Machine-learning estimates:

Hf4Te6SO (C2/m) was studied in ML-r2SCAN+rVV10, where its estimated band gap equals 0.00 eV.
amorphous Si45Mg40Ta8La7 oxide was studied in ML-r2SCAN (remark: a learned potential made the glass), where its formation energy equals -3.00 eV/atom.
Within ML-r2SCAN+U+rVV10, Y₂CoO₃Cl₂ (P1̄) is found to have a mean electron effective mass of 17.5 m_e.
Within ML-r2SCAN+rVV10, NbTa₅Cs₆BrF₃₅ (P1) is found to have an estimated band gap of 3.61 eV.
Within ML-r2SCAN, Cu₂ZrSc₃ (P4/mmm) is found to have a mean linear thermal expansion at 300 K of 11.3 ppm/K.
Al in Pd at 450 K was studied in ML-r2SCAN, where its free energy of segregation to grain boundaries equals -0.18 eV.
Within ML-HSE06 with spin–orbit coupling, the junction between In₀.₅₆₂₅Ga₀.₄₃₇₅As and In₀.₉₃₇₅Al₀.₀₆₂₅As₀.₁₈₇₅P₀.₈₁₂₅ (substrate: GaAs(001)) (remark: this method failed a lab check) is found to have an electron barrier from the first layer into the second of 0.26 eV.
NaZn2AlO4 (Pmn21) was studied in ML-r2SCAN, where its shear modulus equals 41.9 GPa.